ML-r²SCAN predicts that rhombohedral Y$_6$Fe$_8$As$_{15}$ (space group R3m) has a rigidity modulus of 44.6 GPa.